Approximate values from a learned model for real and hypothetical materials:

ML-HSE06 + SOC predicts that an Al₀.₁₂₅Ga₀.₈₇₅As₀.₃₇₅Sb₀.₆₂₅/In₀.₇₅Al₀.₁₂₅Ga₀.₁₂₅As heterostructure, pseudomorphic on ZnS₀.₄Te₀.₆(110) (remark: this method failed a lab check) has a valence band discontinuity ΔEv (positive if higher in Al₀.₁₂₅Ga₀.₈₇₅As₀.₃₇₅Sb₀.₆₂₅) of 0.5 eV. ML-r2SCAN gives amorphous Mg58Al35La7 oxynitride with 15% N (remark: a learned potential made the glass) an estimated band gap Eg including band-tail states of 2.8 eV. ML-r2SCAN+rVV10 gives a neutral osmium-site vacancy in AlGaOs (Fdd2) (Os-rich limit) an E_form of 2.4 eV. ML-HSE06 predicts that AuN₅Sr₆ (P6₃/mcm) has an optical permittivity ε_opt of 5.7. ML-r2SCAN on a learned potential's paths gives gold vacancy hopping in AuCaSi (P6̄m2) (path: the easiest) a migration barrier of 1.5 eV. ML-r2SCAN gives N₄TiWZn₂ (P3̄m1) a ΔHf of -0.6 eV/atom. ML-rev-vdW-DF2 gives ZnP3ICl (P2) an estimated energy gap of 1.5 eV. ML-r2SCAN with HSE06 band edges gives Hf5Si3 on Si(110), with segregated Sc (remark: this method failed a lab check) a ΦBn of 0.3 eV. ML-r2SCAN+U gives CoF₉Pd₂ (C2) a hole effective mass of 1.8 m0. ML-r2SCAN gives Mn3InN (P2/m) a ΔHf of -0.3 eV/atom. ML-r2SCAN+U+rVV10 gives CaLaTi2O6 (Pc) an electron effective mass m* of 1.3 m0. ML-r2SCAN gives the (110) surface of Rh2GaAs (Pmc21) a H adsorption energy (r2SCAN) of -0.4 eV.